According to ML-RPBE, the (110) surface of KSr$_5$Ti$_4$TaVN$_{12}$ [P4mm, tetragonal] has an energy of adsorption of OH (GGA-RPBE) of -1.62 eV. According to an ML model of the study of adsorption in HSE06 (starting from r²SCAN+rVV10's structures), the (010) surface of MnCu$_2$ [Cm, monoclinic] has a HSE06-calculated sulfur adsorption energy ΔE_S of -1.90 eV. At the ML-RPBE level, the (0001) surface of Bi$_2$Te$_2$O [R$\bar{3}$m, rhombohedral] shows a ΔE_H (RPBE) of 1.41 eV. According to an ML model of the study of adsorption in HSE06 (starting from r²SCAN+rVV10's structures), the (101) surface of YWC$_2$ [Pnma, orthorhombic] has a HSE06-calculated hydrogen adsorption energy ΔE_H of -1.29 eV. At the ML-RPBE level, the (001) surface of GdNiIn$_5$ [P4/mmm, tetragonal] shows a ΔE_C (RPBE) of 3.18 eV. According to ML-DFT (r2SCAN), the (010) surface of Mn2CoAs3 [Cmm2] has a ΔE_N* (r2SCAN) of 0.56 eV. According to ML-BEEF-vdW, on RPBE's structures, the (100) surface of Zr$_2$La$_3$Ge$_4$ [P4$_2$/m, tetragonal] has an energy of adsorption E$_{ad}$ of hydrogen at the BEEF-vdW level of -0.77 eV. According to ML-RPBE, the (100) surface of ZrMn3 [I4/mmm] has a ΔE_C (RPBE) of 0.73 eV. According to ML-RPBE, the (100) surface of CaY$_2$HfP$_4$ [P2/m, monoclinic] has a ΔE_O (RPBE) of -0.05 eV. According to ML-RPBE, the (010) surface of TmAuAg [Cmcm, orthorhombic] has a ΔE_H (RPBE) of 0.02 eV. At the ML-RPBE level, the (20$\bar{1}$) surface of Y$_6$Se$_5$ [C2/m, monoclinic] shows a ΔE_H (RPBE) of -0.73 eV. At the ML-RPBE level, the (010) surface of ScNi$_6$Cu$_6$ [Immm, orthorhombic] shows a ΔE_H (RPBE) of -0.54 eV. According to ML-BEEF-vdW, on RPBE's structures, the (11$\bar{2}$1) surface of Fe$_6$Si$_2$B [P$\bar{6}$2m, hexagonal] has an energy of adsorption E$_{ad}$ of oxygen at the BEEF-vdW level of -0.98 eV. According to ML-DFT (r2SCAN), the (02$\bar{3}$) surface of Ti$_2$V$_4$O$_9$ [P$\bar{1}$, triclinic] has a r²SCAN adsorption energy of CO of -1.21 eV. At the ML-RPBE level, the (010) surface of TaNbIr [Cmmm, orthorhombic] shows a ΔE_H (RPBE) of -0.67 eV. At the ML-DFT (r2SCAN) level, the (0001) surface of La$_3$O$_2$ [P$\bar{3}$m1, trigonal] shows a ΔE_H* (r2SCAN) of -1.04 eV.